A fitted model's guesses for known or invented materials:

When a (010)-oriented surface of Pr2O3 (#11) is calculated with ML-r2SCAN+rVV10, the surface formation energy is 1.25 J/m².